Estimated by a model fitted to DFT

trigonal MgCl<sub>2</sub>(0001) covered by cubic Rb<sub>2</sub>Se(111); estimated r2SCAN+rVV10; work of separation: 0.15 J/m²
Pm-3m CoGa(111) on P63/mmc Ti2AlN(0001); estimated r2SCAN+rVV10; work of separation: 5.12 J/m²
K(110) on BeO(11−20) (wurtzite structure); estimated r2SCAN+rVV10 (remark: this method failed a lab check: a work of adhesion's change between two substrates); work of separation: 0.4 J/m²
trigonal SnS<sub>2</sub>(0001) covered by tetragonal InGaSb<sub>2</sub>(112) [zincblende (110)]; estimated r2SCAN+rVV10; work of separation: 0.17 J/m²
tetragonal BaSrTi<sub>2</sub>O<sub>6</sub>(110) [perovskite (100)] covered by trigonal SrMg<sub>2</sub>Bi<sub>2</sub>(0001); estimated r2SCAN+rVV10; work of separation: 1.39 J/m²
cubic FeNi<sub>3</sub>(100) covered by cubic LuPd(100); estimated r2SCAN+rVV10; work of separation: 4.13 J/m²
tetragonal BaTe<sub>3</sub>(101) covered by orthorhombic PtSi(100); estimated r2SCAN+rVV10 (remark: this method failed a lab check: work of separation); work of separation: 1.28 J/m²
rhombohedral RbLuSe<sub>2</sub>(10-14) covered by orthorhombic PbCl<sub>2</sub>(101); estimated r2SCAN+rVV10; work of separation: 0.58 J/m²
A15 W(110) covered by Mn5Si3-type Ti<sub>5</sub>Si<sub>3</sub>(10-10); estimated r2SCAN+rVV10; work of separation: 5.29 J/m²
Fd-3m Ti2C(111) on P63/mmc Lu(0001); estimated r2SCAN+rVV10; work of separation: 3.85 J/m²
B32 LiGa(100) covered by rhombohedral SrSn<sub>2</sub>As<sub>2</sub>(0001); estimated r2SCAN+rVV10; work of separation: 0.66 J/m²
Pm-3m RuAl(110) on C2/c Al2Ge2O7(11-1); estimated r2SCAN+rVV10 (remark: this method failed a lab check: work of separation); work of separation: 1.37 J/m²
orthorhombic Al<sub>4</sub>CO<sub>4</sub>(110) covered by A-Nd<sub>2</sub>O<sub>3</sub>(0001); estimated r2SCAN+rVV10; work of separation: 1.51 J/m²
tetragonal PbTiO<sub>3</sub>(100) covered by hexagonal Zr<sub>5</sub>Ge<sub>3</sub>(10-10); estimated r2SCAN+rVV10 (remark: this method failed a lab check: work of separation); work of separation: 2.82 J/m²
ε-GaSe(0001) covered by cubic LaN(100); estimated r2SCAN+rVV10; work of separation: 0.48 J/m²
rhombohedral SrSn<sub>2</sub>As<sub>2</sub>(0001) covered by β-Co(111); estimated r2SCAN+rVV10; work of separation: 1.49 J/m²
Zr-terminated ZrB<sub>2</sub>(0001) (aluminium diboride type)/Ca(001) interface; estimated r2SCAN+rVV10 (remark: this method has passed no lab check, and failed one on pairs that react); work of separation: 1.98 J/m²
C2/c LaNbO4(010) on I41/amd ZrSiO4(110); estimated r2SCAN+rVV10; work of separation: 0.7 J/m²
tetragonal CsN<sub>3</sub>(110) covered by AlB2-type ThNi<sub>2</sub>(0001); estimated r2SCAN+rVV10 (remark: this method failed a lab check: work of separation); work of separation: 0.31 J/m²
P4/mmm NbIr(110) on Pm-3m Ni3Si(100); estimated r2SCAN+rVV10; work of separation: 5.36 J/m²
Fm-3m Cs2GeF6(111) on Fm-3m ZrO2(111); estimated r2SCAN+rVV10; work of separation: 0.25 J/m²
P63/mmc AuSn(10-10) on I4/mcm TlInTe2(110); estimated r2SCAN+rVV10 (remark: this method failed a lab check: work of separation); work of separation: 0.87 J/m²
cubic PbTe(111) covered by C54 RuAl<sub>2</sub>(001); estimated r2SCAN+rVV10; work of separation: 1 J/m²
Fm-3m ThO2(111) on P63/mmc BaAgP(0001); estimated r2SCAN+rVV10; work of separation: 0.38 J/m²
Li<sub>2</sub>O(110) (antifluorite type)/Os(0001) interface; estimated r2SCAN+rVV10 (remark: this method failed a lab check: a work of adhesion's change between two substrates); work of separation: 1.39 J/m²
cubic Cu<sub>3</sub>VS<sub>4</sub>(110) covered by orthorhombic VB(010); estimated r2SCAN+rVV10 (remark: this method failed a lab check: work of separation); work of separation: 2.63 J/m²
HfO<sub>2</sub>(100) (polar orthorhombic hafnia structure)/Ru(0001) interface; estimated r2SCAN+rVV10 (remark: this method failed a lab check: a work of adhesion's change between two substrates); work of separation: 1.55 J/m²
hexagonal Sr<sub>3</sub>GaN<sub>3</sub>(0001) covered by α-Ga(001); estimated r2SCAN+rVV10 (remark: this method failed a lab check: work of separation); work of separation: 1.74 J/m²
cubic VN(100) covered by cubic ScAl<sub>3</sub>(110); estimated r2SCAN+rVV10; work of separation: 2.32 J/m²
Pt(001) on Al-ended AlB2(0001) (aluminium diboride structure); estimated r2SCAN+rVV10 (remark: this method has passed no lab check, and failed one on pairs that react); work of separation: 5.86 J/m²